Calculated results with some random noise added

| Compound | Symmetry | System | Functional | Remark | Result |
|---|---|---|---|---|---|
| MoS2 | P63/mmc | interstitial N atom with charge -1, bulk 2H | approximate r2SCAN | - | migration barrier (within the (0 0 1) plane) 2.22 eV |
| GeO2 | P3121 | N hopping via vacancies, α-quartz, on O's site, paired with a vacancy of O, charge -1 | approximate HSE06 | At the highest saddle the closed shell isn't the lowest electronic state | kinetic barrier to long-range diffusion (in all three dimensions) 3.77 eV |
| AlN | - | S in interstitial configuration carrying total charge 0, wurtzite | approximate r2SCAN | - | energy barrier for diffusion (excluding formation) (in all three dimensions) 1.32 eV |
| wurtzite GaN | - | As on interstitial sites in the +3 charge state | approximate r2SCAN | - | migration barrier (within the (0 0 1) plane) 0.71 eV |
| bixbyite Y2O3 | - | vacancy-mediated N_O (V_O partner), q = -1 | approximate r2SCAN | At the highest saddle the closed shell isn't the lowest electronic state | migration enthalpy (in all three dimensions) 2.07 eV |
| hexagonal La2O3 | - | Cu_i, q = +2, unpaired electrons: 1 | approximate r2SCAN | The lowest form's or the saddle's largest moves, in the smaller cell and then in HSE06, add up to over 0.8 Å, so HSE06's value is less sure | activation energy for migration (within the (0 0 1) plane) 1.14 eV |
| zircon, ZrSiO4 | - | Cu on interstitial sites carrying total charge +2, unpaired electrons: 1 | approximate r2SCAN | - | long-range migration barrier (along [0 0 1]) 0.09 eV |
| zinc-blende AlAs | - | Ag interstitial in charge state +1 | approximate HSE06 | - | migration barrier (in all three dimensions) 0.72 eV |
| SnO2 | P42/mnm | Ga_i carrying total charge +3, rutile | approximate r2SCAN | - | energy barrier for diffusion (excluding formation) (along [0 0 1]) 0.15 eV |
| SnO | P4/nmm | W_i, q = +2, tetragonal, unpaired electrons: 2 | approximate HSE06 | The search reached its limit of time before it had tried every likely hop, so a lower path is likelier than usual; r2SCAN's barrier changed by +0.36 eV from the smaller supercell to the larger, so it may not be converged in the cell's size; If the spin changes on the way, to 0 unpaired electrons, the barrier in r2SCAN could be as low as 2.15 eV; If the spin changes on the way, to 0 unpaired electrons, the barrier in HSE06 could be as low as 2.08 eV | long-range migration barrier (within the (0 0 1) plane) 2.64 eV |
| HfO2 | Pca21 | Sn migration by the interstitial mechanism, polar orthorhombic, charge +4 | approximate r2SCAN | r2SCAN's barrier changed by +0.41 eV from the smaller supercell to the larger, so it may not be converged in the cell's size | migration energy (along [0 0 1]) 2.58 eV |
| SiC | F-43m | interstitial Fe diffusion, 3C, charge +2 | approximate r2SCAN | At the highest saddle the closed shell isn't the lowest electronic state; If the spin changes on the way, to 4 unpaired electrons, the barrier in r2SCAN could be as low as 2.76 eV; If the spin changes on the way, to 4 unpaired electrons, the barrier in HSE06 could be as low as 2.55 eV; If the spin changes on the way, to 2 unpaired electrons, the barrier in r2SCAN in the smaller cell could be as low as 2.86 eV | hopping barrier for long-range diffusion (in all three dimensions) 3.26 eV |
| β-Ga2O3 | - | Ca(Ga) diffusing via V(Ga) carrying total charge -4 | approximate r2SCAN | The guest and the vacancy have formal charges of one sign, so they may repel, and be kept together only by the definition; In r2SCAN a form with the empty site further from the guest, or the host further rearranged, lies up to 0.5 eV below the lowest compact form; The r2SCAN search in 90 sites also met a path whose top is at only about 1.8 eV | long-range migration barrier (along [0 1 0]) 2.25 eV |
| BN | F-43m | Hf_i with charge +2, zinc-blende | approximate HSE06 | - | migration barrier (in all three dimensions) 3.95 eV |
| InP | - | Ta_i in the +4 charge state, zinc-blende, unpaired electrons: 1 | approximate r2SCAN | - | migration barrier (in all three dimensions) 2.17 eV |
| ZnS | F-43m | mobile interstitial Hf, q = +2, zinc-blende | approximate r2SCAN | - | kinetic barrier to long-range diffusion (in all three dimensions) 0.28 eV |